A fitted model's guesses for known or invented materials (not calculations)

amorphous Si0.54H0.31S0.15 (mass density 2.027 g cm⁻³) by ML-r2SCAN (remark: a learned potential made the glass) => static relative permittivity 9.9
amorphous Si72Mg28 oxynitride with 19% N by ML-r2SCAN (remark: a learned potential made the glass) => static relative permittivity 6.55
amorphous Zr0.66Hf0.24Ta0.1O2.05 by ML-r2SCAN (remark: a learned potential made the glass) => static relative permittivity 22.5
amorphous lanthanum magnesium oxynitride (Mg/(La+Mg) = 0.36, N/(N+O) = 0.09) by ML-r2SCAN (remark: a learned potential made the glass) => static relative permittivity 23.2
amorphous P0.95Hf0.05O2.48 by ML-r2SCAN (remark: a learned potential made the glass) => static relative permittivity 5.47
amorphous Ge0.71Nb0.23La0.06O2.08 by ML-r2SCAN (remark: a learned potential made the glass) => static relative permittivity 9.1
amorphous Zn0.77Ba0.17In0.06O1.03 by ML-r2SCAN (remark: a learned potential made the glass) => static relative permittivity 13.0
amorphous Sb52Sn28Hf20 oxide by ML-r2SCAN (remark: a learned potential made the glass) => static relative permittivity 14.8
amorphous Ir70Bi19B11 oxide by ML-r2SCAN (remark: a learned potential made the glass) => static relative permittivity 16.1
amorphous C0.45Al0.2O0.19H0.16 (mass density 2.064 g cm⁻³) by ML-r2SCAN (remark: a learned potential made the glass) => static relative permittivity 7.8
amorphous Bi15P29Sb3Te53 by ML-r2SCAN (remark: a learned potential made the glass) => static relative permittivity 33.3
amorphous zirconium silicon oxynitride (Si/(Zr+Si) = 0.14, N/(N+O) = 0.22) by ML-r2SCAN (remark: a learned potential made the glass) => static relative permittivity 23.3